Estimated by a model fitted to DFT

When a tetragonal Sr4P2O (001)/tetragonal AgTaF6 (110) stack is calculated with ML-predicted r2SCAN+rVV10, the work of separation per unit area is 0.62 J/m2.
We ran ML-predicted r2SCAN+rVV10 on P42/mnm Ti2N(110) on Fm-3m NbC(100) and found that its work of separation per unit area is 3.39 J/m2.
We ran ML-predicted r2SCAN+rVV10 on a rhombohedral Bi4Se3 (0001)/cubic ScS (100) stack and found that its work of separation per unit area is 0.72 J/m2.
When Pnnm CuSe2(010) on P21/c MoO2(10-1) is calculated with ML-predicted r2SCAN+rVV10, the work of separation per unit area is 0.87 J/m2.
When Fm-3m CoSi2(111) on R-3m Sb(0001) is calculated with ML-predicted r2SCAN+rVV10, the work of separation per unit area is 0.82 J/m2.
We ran ML-predicted r2SCAN+rVV10 on a fcc Rh (110)/face-centered cubic Ni (100) stack and found that its work of separation per unit area is 4.24 J/m2.
We ran ML-predicted r2SCAN+rVV10 on Pm-3m BaNbO3(110) on Immm LiC(101) (remark: this method failed a lab check: work of separation) and found that its work of separation per unit area is 1.29 J/m2.
We ran ML-predicted r2SCAN+rVV10 on a cubic Co2MnGa (110)/cubic MgAl2O4 (110) stack (remark: this method failed a lab check: work of separation) and found that its work of separation per unit area is 1.61 J/m2.
We ran ML-predicted r2SCAN+rVV10 on a tetragonal TiH2 (101)/orthorhombic NiSi (001) stack and found that its work of separation per unit area is 2.67 J/m2.
We ran ML-predicted r2SCAN+rVV10 on a hexagonal WC (10-10)/hexagonal ZnO (11-20) stack (remark: this method failed a lab check: work of separation) and found that its work of separation per unit area is 1.39 J/m2.
When a cubic V3Sn (100)/ferroelectric orthorhombic ZrO2 (110) stack is calculated with ML-predicted r2SCAN+rVV10 (remark: this method failed a lab check: work of separation), the work of separation per unit area is 2.76 J/m2.
We ran ML-predicted r2SCAN+rVV10 on a hexagonal Ti2AlC (0001)/rhombohedral Ti5Al2C3 (0001) stack and found that its work of separation per unit area is 4.66 J/m2.
When a Td-WTe2 (001)/AuCu3-type TmIn3 (110) stack is calculated with ML-predicted r2SCAN+rVV10, the work of separation per unit area is 0.82 J/m2.
When a perovskite CaSnO3 (001)/tetragonal ZnF2 (100) stack is calculated with ML-predicted r2SCAN+rVV10, the work of separation per unit area is 2.03 J/m2.
When a tetragonal V3B2 (110)/orthorhombic CaB2O4 (001) stack is calculated with ML-predicted r2SCAN+rVV10 (remark: this method failed a lab check: work of separation), the work of separation per unit area is 1.38 J/m2.
When R-3c GaBO3(10-11) on I-42d CuGaSe2(101) is calculated with ML-predicted r2SCAN+rVV10, the work of separation per unit area is 0.55 J/m2.
When a hexagonal Zr (0001)/cubic RbF (100) stack is calculated with ML-predicted r2SCAN+rVV10 (remark: this method failed a lab check: work of separation), the work of separation per unit area is 0.69 J/m2.
We ran ML-predicted r2SCAN+rVV10 on Pm-3m ThRh3(100) on P42/mnm MgSb2O6(100) (remark: this method failed a lab check: work of separation) and found that its work of separation per unit area is 2.91 J/m2.
When a tetragonal Nb5Si3 (101)/tetragonal Sr4P2O (101) stack is calculated with ML-predicted r2SCAN+rVV10 (remark: this method failed a lab check: work of separation), the work of separation per unit area is 1.59 J/m2.
We ran ML-predicted r2SCAN+rVV10 on Pnma TiSi(210) on I41md NbP(103) and found that its work of separation per unit area is 2.48 J/m2.
When Cmcm LaRh(010) on Pm-3m CuAu3(111) is calculated with ML-predicted r2SCAN+rVV10, the work of separation per unit area is 2.32 J/m2.
When a tetragonal Ga2Te5 (121)/monoclinic Ba2ZnO3 (001) stack is calculated with ML-predicted r2SCAN+rVV10, the work of separation per unit area is 1.16 J/m2.
We ran ML-predicted r2SCAN+rVV10 on Co-ended CoSi (111) covered by Sr (001) (remark: this method has passed no lab check, and failed one on pairs that react) and found that its interface separation energy is 1.95 J/m2.
We ran ML-predicted r2SCAN+rVV10 on an orthorhombic Cu2SnTe3 (101)/cubic TiRu (111) stack and found that its work of separation per unit area is 3.05 J/m2.
We ran ML-predicted r2SCAN+rVV10 on an orthorhombic YSi (010)/hexagonal AcCl3 (10-10) stack (remark: this method failed a lab check: work of separation) and found that its work of separation per unit area is 0.46 J/m2.
We ran ML-predicted r2SCAN+rVV10 on a face-centered cubic Ag (111)/C15 YRh2 (111) stack and found that its work of separation per unit area is 2.35 J/m2.
We ran ML-predicted r2SCAN+rVV10 on an α-V3S (110)/tetragonal NaMgAs (001) stack (remark: this method failed a lab check: work of separation) and found that its work of separation per unit area is 0.6 J/m2.
When Pm-3m TiIr3(111) on R32 Ni3S2(10-11) is calculated with ML-predicted r2SCAN+rVV10, the work of separation per unit area is 2.85 J/m2.
When an orthorhombic Ag2SeO4 (011)/α-Ge3N4 (10-10) stack is calculated with ML-predicted r2SCAN+rVV10, the work of separation per unit area is 1.69 J/m2.
When I4/mmm MoSi2(001) on P4/mmm TaRu(111) is calculated with ML-predicted r2SCAN+rVV10, the work of separation per unit area is 4.7 J/m2.
When a cubic ScSb (100)/fcc Cu (111) stack is calculated with ML-predicted r2SCAN+rVV10, the work of separation per unit area is 1.88 J/m2.
We ran ML-predicted r2SCAN+rVV10 on an orthorhombic SrCaSi (001)/tetragonal La2O2Te (102) stack and found that its work of separation per unit area is 0.8 J/m2.